Predictions of a model fitted to DFT for known or invented materials (not simulated directly):

InGa$_2$Ge$_3$ (Ama2) by ML-r2SCAN → heat of formation 0.0 eV/atom